Learned estimates of DFT results for real and hypothetical materials

| crystal | space group | system | functional | remark | result |
|---|---|---|---|---|---|
| CoHf2Zr6 | No. 15 | - | ML-DFT (r2SCAN) | - | G-modulus 39.4 GPa |
| ClCsF4 | No. 14 | (001) surface | ML-DFT (r2SCAN) | - | ionization potential 7.32 eV |
| Cr9Lu3Se32Sr4Zr5 | No. 1 | - | ML-DFT (r2SCAN) | without LO-TO splitting | highest phonon wavenumber at q = 0 (without LO–TO splitting) 289 cm-1 |
| melt-quenched amorphous Al2O3-Ga2O3 (molar ratio 62:38) | - | - | ML-r2SCAN+rVV10 | a learned potential made the glass | Young's modulus 142 GPa |
| Ag4Al3 | No. 176 | - | ML-DFT (r2SCAN) | - | formation energy from the elements -0.02 eV per atom |
| melt-quenched amorphous As22Te19Se59 (at.%) | - | - | ML-r2SCAN with HSE06's shift | a learned potential made the glass; this method failed a lab check | predicted Tauc band gap 1.13 eV |
| Cl2SiTe2Y | No. 14 | - | ML-DD-r2SCANH with spin-orbit coupling | - | predicted band gap 2.54 eV |
| ScS(100)/Gd3NbO7(010) | - | - | ML-r2SCAN+rVV10 with HSE06 band edges | this method failed a lab check; 4f levels left out | barrier height Φ_Bn 0.75 eV |
| bilayer VNi2Te2 | - | - | ML-r2SCAN+rVV10 | this method failed a lab check | W_sep 0.381 J m-2 |
| monolayer α-In2Se3 (octahedral In down) on NiAl(110) | - | - | ML-r2SCAN+rVV10 | - | unrelaxed W_sep 2.31 J m-2 |
| Li3N4Sr2Ta | No. 15 | (10-1) surface, from the bulk band edges | ML-DFT (r2SCAN) | - | ionization potential 2.52 eV |
| ZrTi2AgC | P4/mmm | - | ML-DFT (r2SCAN) | - | ħω_p 2.73 eV |